At the ML-r2SCAN level, Ti4CrGe3 (P-31m) shows a resistivity at 300 K of 87 μΩ cm.
At the ML-r2SCAN level, Pt3Ga7 (Im-3m) shows a resistivity at 300 K of 21.1 μΩ cm.
At the ML-r2SCAN level, TiTaC2 (I41/amd) shows a resistivity at 300 K of 16.5 μΩ cm.
At the ML-r2SCAN level, LaY2Co6 (P6/mmm) shows a resistivity at 300 K of 47 μΩ cm.